Estimates from a network trained on simulations for possibly hypothetical materials (not first-principles results):

When Ho4Ta7BiS14 (space group P42/mmc) is calculated with ML-r2SCAN, the plasma frequency is 1.90 eV.
When C1 In2 N1 Sc4 (space group No. 164) is calculated with ML-r2SCAN, the plasma frequency is 3.79 eV.
When Cu2 In1 La6 Zn3 (space group No. 67) is calculated with ML-r2SCAN, the plasma frequency is 2.94 eV.
When Co3 Mo2 Ta6 Y5 (space group No. 6) is calculated with ML-r2SCAN, the plasma frequency is 2.04 eV.
We ran ML-r2SCAN on CaP6Ge3 (space group Amm2) and found that its plasma frequency is 2.20 eV.
When Bi2 Mg1 O6 Zn1 (space group No. 62) is calculated with ML-r2SCAN, the plasma frequency is 1.21 eV.
We ran ML-r²SCAN, from the Fermi surface on Hf3 Na1 P4 (space group No. 221) and found that its mean plasma frequency is 4.29 eV.
We ran ML-r2SCAN on Ba3 Co2 Sn7 (space group No. 65) and found that its plasma frequency is 2.44 eV.
We ran ML-r2SCAN on Cu10 Sb5 Se15 Ta8 (space group No. 66) and found that its plasma frequency is 1.71 eV.
When Mg6 Si1 Te1 Y2 (space group No. 10) is calculated with ML-r2SCAN, the plasma frequency is 3.11 eV.
When Al2 Pt1 Y1 (space group No. 63) is calculated with ML-r2SCAN, the plasma frequency is 4.08 eV.
When Ba16 Li8 Se35 Te5 Zr8 (space group No. 6) is calculated with ML-r²SCAN+rVV10, the plasma frequency is 1.28 eV.
When Zr2Pd9Bi (space group P4/mmm) is calculated with ML-r2SCAN, the plasma frequency is 2.61 eV.
We ran ML-r2SCAN on Cr1 Hf8 Pt2 (space group No. 12) and found that its plasma frequency is 2.21 eV.
We ran ML-r2SCAN on Al2In14Cu7Ni14GeAu2 (space group P3m1) and found that its plasma frequency is 4.67 eV.
We ran ML-r2SCAN on Al1 Cu4 Ge1 Mg2 (space group No. 123) and found that its plasma frequency is 6.86 eV.